Ca2Bi2O2S3 [C2/m], (001) surface, from the bulk band edges / ML-r²SCAN / ionization potential 5.05 eV
Cu alloyed with Tc (T = 500 K) / ML-r²SCAN / free energy of grain boundary segregation -0.30 eV
La6CuAg [I4/mmm, #139] / ML-r²SCAN / heat of formation -0.07 eV/atom
MnAsS [P-4m2, #115] / ML-r²SCAN (remark: without LO-TO splitting) / highest optical phonon frequency at Γ 334 1/cm